Surrogate-model predictions

a Ge2ON2 (110) [Cmc21]/WO3 (001) [P4/nmm] junction was studied in ML-predicted r2SCAN+rVV10, where its work of separation equals 0.8 J/m2. a HfTe2 (0001) [P-3m1]/BaSiO3 (001) [P212121] junction was studied in ML-predicted r2SCAN+rVV10 (remark: this method failed a lab check: work of separation), where its work of separation equals 0.31 J/m2. Within ML-predicted r2SCAN+rVV10, a Ti5Si3 (10-10) [P63/mcm]/NiAs (10-10) [P63/mmc] junction is found to have a work of separation of 3.57 J/m2. a ScSi (111) [Cmcm]/LaAsTe (001) [Pnma] junction was studied in ML-predicted r2SCAN+rVV10 (remark: this method failed a lab check: work of separation), where its work of separation equals 1.05 J/m2.